Surrogate-model predictions

When the 1NN complex of an interstitial Cu atom with the O-on-F substitution in fluorite CaF2 is calculated with ML-predicted HSE06 (remark: shallow levels aren't counted), the +3/+2 thermodynamic level (from VBM) is 0.97 eV. When interstitial Be next to interstitial Cu in 4H-SiC is calculated with surrogate HSE06, the binding energy evaluated at mid-gap is 0.1 eV. We ran ML-predicted HSE06 on I at an O site paired with a N atom occupying an O site in crystalline InGaZnO4, with Ga and Zn ordered in rows and found that its stabilization energy of the pair in I_O(+1) + N_O(-1) → I_O–N_O(0) is 0.67 eV. We ran ML-HSE06 on the first-neighbour pair formed by Be occupying one Al site and a single Sn atom replacing Al in alpha-Al2O3 in R-3c and found that its binding energy, neutral complex from neutral partners is 5.53 eV.